Wherever a method is named below, the value is a machine-learned estimate of what it would give, not a calculation or measurement. Some random noise has been added.

For reference, the estimated HSE06 E_b for neutral pair from neutral constituents (> 0 is attractive) for Ba on B's site next to interstitial vanadium in cubic BAs (F-43m) is about 2.0 eV.
Estimated HSE06 | the Mg-Si pair (Mg_In–Si_O) in bixbyite indium oxide (Ia-3) | binding energy (positive if they attract) (between neutral defects) | 2.3 eV
The entry for one P atom in place of a host Si atom at the buried interface of ScRu-covered Si(111) (remark: an idealized interface) records the estimated r2SCAN interfacial dopant segregation energy as -1.0 eV.
For Ni(111) in contact with IrO$_{2}$(110) across an interface containing 1.1e15 S atoms per square centimetre (remark: not checked against measurements), estimated r2SCAN gives the relaxed work of adhesion as 0.83 J/m².
Note on a complex of a vanadium-for-nitrogen substitution and an interstitial zinc atom in sinoite (disilicon dinitride oxide): binding energy (positive if they attract) (between neutral defects) with estimated HSE06 is 0.6 eV.
The value we adopt for the estimated r2SCAN work of adhesion (energy per area to part the interface into relaxed surfaces, leaving the impurity where the energy is lower) of an overlayer of In(101) on Nb-terminated NbB$_{2}$(0001) with 4.0 atoms of Ti per square nanometre at the buried interface (remark: not checked against measurements) is 3.19 J/m².
The value we adopt for the estimated HSE06 binding energy (positive if they attract) (between neutral defects) of a niobium–bromine defect pair (NbCa–BrF) in cubic calcium fluoride is about -0.3 eV.
The estimated HSE06 data give the E_bind (neutral defects, isolated defects minus complex) for the Au-O pair (AuSi–ON) in beta-Si3N4 as about 5.52 eV.
